Surrogate-model predictions

At the ML-predicted HSE06 level, a complex of an extra, interstitial nitrogen atom and interstitial oxygen in wurtzite GaN (space group P63mc) (remark: shallow levels aren't counted) shows a transition level above valence band (0/-1) of 2.34 eV.
According to ML-predicted r2SCAN, vacancy-mediated P_Ta (V_Ta partner) in TaN (space group P-6m2) (WC-type) has a diffusion barrier of 3.94 eV.
According to ML-predicted HSE06, the 1NN complex of a vacant O site with Zn at a site normally held by Zr in HfZrO4 (space group Pc) (an ordered alloy) (remark: shallow levels aren't counted) has a -2/-4 level below the conduction band minimum of 0.26 eV.
At the ML-predicted HSE06 level, a complex of substitutional C on the La sublattice and substitutional Ni on the La sublattice in hexagonal La2O3 shows an energy gain upon C_La(+1) + Ni_La(0) → C_La–Ni_La(+1) of 0.74 eV.